Rough figures, taken from calculations and perturbed at random

With approximate HSE06 hybrid DFT, we obtain for Ca on Zr's site next to Sc on Zr's site in monoclinic ZrO2 (space group P21/c) (remark: the host may rearrange around Ca_Zr–Sc_Zr(-1)) a trap level E<sub>t</sub> − E<sub>v</sub> (1-/3-) of 1.72 eV. Calculations on a silicon–silicon defect pair (SiB–SiB) in cubic boron arsenide (space group #216) with approximate HSE06 hybrid DFT yield a trap level E<sub>t</sub> − E<sub>v</sub> (1+/0) of 1.5 eV. With approximate HSE06 hybrid DFT, we obtain for C on Si's site next to interstitial O in 4H-SiC (space group P63mc) (remark: C_Si–O_i can rearrange into a lower defect; at or just beyond a band edge in HSE06) a trap level E<sub>t</sub> − E<sub>v</sub> (0/2-) of 3.79 eV. With approximate HSE06 hybrid DFT, we obtain for Mg on Hf's site next to Sc on Hf's site in HfZrO4 (space group Pc) (an ordered alloy) (remark: the host may rearrange around Mg_Hf–Sc_Hf(+1); the host may rearrange around Mg_Hf–Sc_Hf(0)) a trap level E<sub>t</sub> − E<sub>v</sub> (1+/0) of 1.34 eV. With approximate HSE06 hybrid DFT, we obtain for a fluorine–vacancy defect pair (FO–VZn) in B4 zinc oxide a trap level E<sub>t</sub> − E<sub>v</sub> (1+/0) of 0.48 eV. With approximate HSE06 hybrid DFT, we obtain for a silicon–vacancy defect pair (SiIn–VIn) in zincblende indium phosphide (space group #216) (remark: Si_In–v_In can rearrange into a lower defect) a trap level E<sub>t</sub> − E<sub>v</sub> (1-/2-) of 1.34 eV. Calculations on the oxygen self-interstitial (O<sub>i</sub>) in cubic yttrium oxide (space group #206) with approximate HSE06 hybrid DFT yield a trap level E<sub>t</sub> − E<sub>v</sub> (1+/0) of 0.88 eV. With approximate HSE06 hybrid DFT, we obtain for a carbon–zinc defect pair (CO–ZnAl) in α-alumina (remark: C_O–Zn_Al(-2) is lower with its parts further apart; C_O–Zn_Al(-3) has rearranged away from the named sites) a trap level E<sub>t</sub> − E<sub>v</sub> (2-/3-) of 5.13 eV. Calculations on a carbon–oxygen defect pair (C<sub>Si</sub>–O<sub>i</sub>) in beta-silicon nitride with approximate HSE06 hybrid DFT (remark: C_Si–O_i(+2) can rearrange into a lower defect; C_Si–O_i(0) can rearrange into a lower defect; C_Si–O_i can rearrange into a lower defect; the host may rearrange around C_Si–O_i(+2)) yield a trap level E<sub>t</sub> − E<sub>v</sub> (2+/0) of -0.44 eV. With approximate HSE06 hybrid DFT, we obtain for a zirconium–vacancy defect pair (ZrGa–VGa) in β-gallium oxide (space group #12) (remark: Zr_Ga–v_Ga can rearrange into a lower defect) a trap level E<sub>t</sub> − E<sub>v</sub> (0/2-) of 1.53 eV. Calculations on Al on In's site next to Zn on In's site in bixbyite In2O3 (space group Ia-3) with approximate HSE06 hybrid DFT yield a trap level E<sub>t</sub> − E<sub>v</sub> (0/1-) of 1.22 eV. With approximate HSE06 hybrid DFT, we obtain for a nitrogen–nitrogen defect pair (NO–NO) in monoclinic hafnium oxide a trap level E<sub>t</sub> − E<sub>v</sub> (3+/2+) of 2.22 eV. Calculations on an arsenic–vacancy defect pair (AsGe–VGe) in rutile germanium dioxide with approximate HSE06 hybrid DFT (remark: As_Ge–v_Ge can rearrange into a lower defect) yield a trap level E<sub>t</sub> − E<sub>v</sub> (2-/3-) of 1.52 eV. Calculations on a zinc divacancy (VZn–VZn) in cubic zinc sulfide with approximate HSE06 hybrid DFT (remark: v_Zn–v_Zn(+1) can rearrange into a lower defect; the host may rearrange around v_Zn–v_Zn(+1); v_Zn–v_Zn(0) can rearrange into a lower defect; v_Zn–v_Zn can rearrange into a lower defect) yield a trap level E<sub>t</sub> − E<sub>v</sub> (1+/0) of 0.48 eV. With approximate HSE06 hybrid DFT, we obtain for Sr on La's site next to a vacancy of O in hexagonal La2O3 (space group P-3m1) a trap level E<sub>t</sub> − E<sub>v</sub> (1-/3-) of 5.35 eV. With approximate HSE06 hybrid DFT, we obtain for As on Si's site next to S on O's site in alpha-quartz SiO2 (space group P3221) a trap level E<sub>t</sub> − E<sub>v</sub> (0/1-) of 4.87 eV. With approximate HSE06 hybrid DFT, we obtain for a lanthanum dopant on a calcium site (LaCa) in fluorite calcium fluoride (remark: the host may rearrange around La_Ca(-1); the host may rearrange around La_Ca(-2); some electrons of La_Ca(-2) may be the host's own; a lower state of La_Ca(-2) may be missing) a trap level E<sub>t</sub> − E<sub>v</sub> (1-/2-) of 9.65 eV.